Surrogate-model predictions for possibly hypothetical materials:

1. Fe3In on amorphous SiO2: ML-DFT-r2SCAN (remark: a learned potential made the glass) work of adhesion Wad for rigid separation 0.2 J/m^2
2. CrLa on amorphous Al2O3: ML-DFT-r2SCAN (remark: a learned potential made the glass) work of adhesion Wad for rigid separation 2.8 J/m^2
3. crystalline MoAlC2 electrode on a-HfO2: ML-DFT-r2SCAN (remark: a learned potential made the glass) work of adhesion Wad for rigid separation 2.4 J/m^2
4. ScV electrode on a-HfO2: ML-DFT-r2SCAN (remark: a learned potential made the glass) work of adhesion Wad for rigid separation 4.0 J/m^2
5. largely disordered TiZr electrode on a-Al2O3: ML-DFT-r2SCAN (remark: a learned potential made the glass) work of adhesion Wad for rigid separation 4.4 J/m^2
6. TaTl electrode on a-HfO2: ML-DFT-r2SCAN (remark: a learned potential made the glass) work of adhesion Wad for rigid separation 0.6 J/m^2
7. TiZn electrode on a-Al2O3: ML-DFT-r2SCAN (remark: a learned potential made the glass) work of adhesion Wad for rigid separation 1.8 J/m^2
8. crystalline MoTcC2 electrode on a-ZrO2: ML-DFT-r2SCAN (remark: a learned potential made the glass) work of adhesion Wad for rigid separation 1.6 J/m^2
9. Sr3Au electrode on a-ZrO2, with 7 O/nm² at the interface: ML-DFT-r2SCAN (remark: a learned potential made the glass) work of adhesion Wad for rigid separation 3.1 J/m^2
10. Ir3Al electrode on a-HfO2, with 2 O/nm² at the interface: ML-DFT-r2SCAN (remark: a learned potential made the glass) work of adhesion Wad for rigid separation 2.8 J/m^2
11. crystalline CrTc electrode on a-ZrO2: ML-DFT-r2SCAN (remark: a learned potential made the glass) work of adhesion Wad for rigid separation 3.0 J/m^2
12. crystalline TiWN2 electrode on a-HfO2, with 4.5 O/nm² at the interface: ML-DFT-r2SCAN (remark: a learned potential made the glass) work of adhesion Wad for rigid separation 4.7 J/m^2
13. largely disordered Ni3Zr electrode on a-HfO2, with 4.5 O/nm² at the interface: ML-DFT-r2SCAN (remark: a learned potential made the glass) work of adhesion Wad for rigid separation 3.7 J/m^2
14. GaGe electrode on a-SiO2: ML-DFT-r2SCAN (remark: a learned potential made the glass) work of adhesion Wad for rigid separation 0.2 J/m^2
15. Mo3La on amorphous ZrO2 with 2 O/nm² between them: ML-DFT-r2SCAN (remark: a learned potential made the glass) work of adhesion Wad for rigid separation 3.4 J/m^2
16. Tl3Hf electrode on a-Al2O3: ML-DFT-r2SCAN (remark: a learned potential made the glass) work of adhesion Wad for rigid separation 0.6 J/m^2